Formula; Space group; Case; Theory; Remark; Result
amorphous Si96Ni4 oxynitride with 72% N; -; -; ML-DFT-r2SCAN; a learned potential made the glass; zero-frequency dielectric constant 8
Al2TeSe2; I41md, tetragonal; neutral Al vacancy (VAl), Al-rich limit; ML-r²SCAN+rVV10; -; defect formation energy 3.8 eV
ZrOs on an AlGaN2 (0001) substrate; -; -; ML-DFT-r2SCAN; -; interfacial energy per unit area (γ_int) 1.6 J/m2
Mg3CaSrTe2S3; R3, rhombohedral; -; ML-r²SCAN+rVV10; -; conduction-band effective mass 0.4 m₀